Estimates, from a fitted model

For each compound: ML-estimated highest zone-centre phonon frequency [cm⁻¹]; ML-estimated modulus of rigidity [GPa]
trigonal Na2NiC2 (P-3m1) 1751 22
Sr2CaSbN 305 42
KSi10 509 52
Li0.0294Ag0.0006MnO2 767 90
Cs2Tb6BeO11 786 49
Na2PdN2 854 34
HfPdGe 242 79
Ba3Ta2CuO9 814 70
Sr2MgWSe6 316 20
MnNi2O4 653 65
Cr(OH)2 3275 39
MgNd2RuO6 688 67
NdYO3 607 72
La4.7Y5.3Al5Br4 275 30
monoclinic CuCo(SeO4)F (C2/c) 888 34
LaCuP 279 50
MnBO3 1259 74
Sn(MnSe2)2 225 24
KBa2IO6 722 36
LaRhBi0.09Ge2.91 266 46
LiS2 523 21
tetragonal KCSO (I4/mcm) 1694 8
PS3 616 7.7
Eu4Al6B10O29 1296 80
V3Mo3As2P3O24 1154 34
K4Na9O3 284 4.6
K0.9Tl8.1SbTe6 143 12
BaAuC2 1840 21
SrAgAs0.2P0.8 236 36
NaCaBeOs2O6F 879 56
Na6MoN4 831 27
EuGa2Ge3 257 34